Estimates for ideal, clean interfaces

When the tetragonal TiH2 (101)/cubic HfRu (111) interface is calculated with ML-predicted r2SCAN+rVV10, the interface separation energy is 3.11 J/m².

We ran ML-predicted r2SCAN+rVV10 on Fm-3m Ir2P(100) on Pm-3m RuAl(110) and found that its interface separation energy is 5.04 J/m².

We ran ML-predicted r2SCAN+rVV10 on I4/mmm In(101) on P63mc GaN(0001)B (remark: this method failed a lab check: work of separation) and found that its interface separation energy is 2.4 J/m².

When the tetragonal CdAs2 (110)/trigonal GeO2 (10-10) interface is calculated with ML-predicted r2SCAN+rVV10, the interface separation energy is 1.1 J/m².

When C2/m TaSb2(20-1) on Fd-3m HfMo2(110) is calculated with ML-predicted r2SCAN+rVV10, the interface separation energy is 3.06 J/m².

We ran ML-predicted r2SCAN+rVV10 on the Ce (111)/HfO2 (101) (tetragonal zirconia structure) interface (remark: this method failed a lab check: a work of adhesion's change between two substrates) and found that its work of interfacial separation per unit area is 1.73 J/m².

When the fcc Pd (100)/tetragonal Ni2B (101) interface is calculated with ML-predicted r2SCAN+rVV10, the interface separation energy is 4.01 J/m².

We ran ML-predicted r2SCAN+rVV10 on Be(0001) on GeO2(101) (rutile structure) (remark: this method failed a lab check: a work of adhesion's change between two substrates) and found that its work of interfacial separation per unit area is 2.33 J/m².

We ran ML-predicted r2SCAN+rVV10 on the orthorhombic LaFeO3 (100)/cubic AlP (110) interface and found that its interface separation energy is 2.01 J/m².

We ran ML-predicted r2SCAN+rVV10 on the TiSi2 (010) (Cmcm)/tetragonal K2MgH4 (001) interface (remark: this method failed a lab check: work of separation) and found that its interface separation energy is 0.63 J/m².

We ran ML-predicted r2SCAN+rVV10 on the CsCl-type TbZn (110)/rhombohedral Ni3S2 (01-12) interface and found that its interface separation energy is 3.09 J/m².

When the hexagonal NbN (10-10)/hexagonal Tm (10-10) interface is calculated with ML-predicted r2SCAN+rVV10, the interface separation energy is 3.54 J/m².

We ran ML-predicted r2SCAN+rVV10 on the fcc Au (110)/monoclinic HfTe3 (001) interface and found that its interface separation energy is 1.32 J/m².

When the trigonal Tm2O2S (0001)/hexagonal LiO (10-12) interface is calculated with ML-predicted r2SCAN+rVV10, the interface separation energy is 1.29 J/m².

We ran ML-predicted r2SCAN+rVV10 on I4/mcm Zr2Si(101) on Pnnm FeAs2(010) (remark: this method failed a lab check: work of separation) and found that its interface separation energy is 2.97 J/m².

We ran ML-predicted r2SCAN+rVV10 on Pm-3m Ti3AlC(100) on Pm-3m LaZn(110) and found that its interface separation energy is 2.56 J/m².

We ran ML-predicted r2SCAN+rVV10 on the TiSi2 (001) (Cmcm)/orthorhombic SrHfO3 (001) interface (remark: this method failed a lab check: work of separation) and found that its interface separation energy is 1.7 J/m².

When the tetragonal Ta2B (101)/B2 VTc (100) interface is calculated with ML-predicted r2SCAN+rVV10, the interface separation energy is 6.02 J/m².

We ran ML-predicted r2SCAN+rVV10 on the cubic Li2Te (111)/rhombohedral SmSI (0001) interface and found that its interface separation energy is 0.32 J/m².

We ran ML-predicted r2SCAN+rVV10 on C2/m CoGe(100) on Pnma SrH2(100) (remark: this method failed a lab check: work of separation) and found that its interface separation energy is 1.43 J/m².

We ran ML-predicted r2SCAN+rVV10 on Pc Ag2ZnSiS4(010) on P-3m1 HfSe2(0001) and found that its interface separation energy is 0.29 J/m².

When the hexagonal Pd2Ge (10-10)/orthorhombic RuB2 (100) interface is calculated with ML-predicted r2SCAN+rVV10, the interface separation energy is 3.21 J/m².

When I4/mmm In(001) on Pm-3m HfIr3(100) is calculated with ML-predicted r2SCAN+rVV10, the interface separation energy is 3.6 J/m².

When the hexagonal NiAs (10-11)/TiSi2 (021) (Cmcm) interface is calculated with ML-predicted r2SCAN+rVV10, the interface separation energy is 2.49 J/m².

When the tetragonal InGaAs2 (100) [zincblende (110)]/cubic ErAuSn (110) interface is calculated with ML-predicted r2SCAN+rVV10, the interface separation energy is 1.52 J/m².

We ran ML-predicted r2SCAN+rVV10 on the orthorhombic PtSi (101)/orthorhombic Ru2Si (100) interface and found that its interface separation energy is 4.01 J/m².

When the rhombohedral HgIn (01-12)/pyrochlore Bi2Ir2O7 (111) interface is calculated with ML-predicted r2SCAN+rVV10, the interface separation energy is 1.41 J/m².

We ran ML-predicted r2SCAN+rVV10 on the cubic LaSb (100)/α-Pt2Si (100) interface and found that its interface separation energy is 1.87 J/m².

We ran ML-predicted r2SCAN+rVV10 on the orthorhombic Ni3B (001)/bcc W (100) interface and found that its interface separation energy is 5.87 J/m².

We ran ML-predicted r2SCAN+rVV10 on P6322 Ni3N(11-21) on P63mc GaN(10-10) (remark: this method failed a lab check: work of separation) and found that its interface separation energy is 2.24 J/m².

When the tetragonal TaP (001)/cubic BaSnO3 (100) interface is calculated with ML-predicted r2SCAN+rVV10 (remark: this method failed a lab check: work of separation), the interface separation energy is 3.62 J/m².

When P63/mcm Sc5Si3(0001) on P63/mcm Sc5Ge3(0001) is calculated with ML-predicted r2SCAN+rVV10, the interface separation energy is 3.22 J/m².